ML estimates.

| crystal | symmetry | case | method | remark | result |
|---|---|---|---|---|---|
| β-AlGaO3/β-Al0.5In0.25Ga1.25O3 on β-AlGaO3(−201) | - | - | an ML model of a dielectric-dependent hybrid with spin–orbit coupling | this method failed a lab check | valence band discontinuity ΔEv (positive if higher in β-AlGaO3) -0.4 eV |
| SrGeAs2 | I-42d, No. 122 | C_As, in the growth that favours it most | ML-r2SCAN with HSE06 band edges | further charges may be stable | formation energy with the Fermi level at midgap 2.4 eV |
| Ti3Rh4Ga | P4/nmm | - | ML-DFT (r2SCAN) | - | predicted band gap 0.0 eV |
| TiRh3 | Pm-3m, No. 221 | Vac_Rh^{0}, Rh-rich | ML-DFT (r2SCAN) | - | defect formation energy 2.6 eV |